Estimates, from a fitted model

# ML-estimated fundamental band gap [eV]; ML-estimated room-temperature thermal conductivity [W/m·K]
ordered MgS$_{0.2}$Te$_{0.8}$: 3.36, 3.11
In$_2$SnS$_4$: 1.56, 1.00
Y4AlSbSe9: 1.51, 0.66
Ge$_3$Sb$_4$: 0.36, 7.0
tetragonal Ag$_{0.9}$In$_{0.9}$Ge$_{0.1}$S$_2$ (I4/mcm): 2.06, 0.81
Cs$_{0.8}$K$_{0.2}$NbWO$_6$: 3.42, 1.50
Ge$_{0.15}$Al$_{0.85}$N: 5.23, 13.3
Al$_2$NiSe$_4$: 1.32, 3.99
NaGaSe$_2$: 2.93, 1.62
SnBiTe3: 0.17, 0.62
K$_{1.25}$Bi$_{7.25}$Sr$_{2.625}$Pb$_{0.875}$Se$_{15}$: 0.61, 0.55
BiSeBO2: 2.00, 2.07
Sr$_2$TbInSe$_5$: 2.30, 0.79
CdIn$_2$Se$_{1.6}$Te$_{2.4}$: 1.34, 1.22
CdCl1.8Br0.2: 5.52, 1.25
PrTb$_3$S$_6$: 2.25, 1.46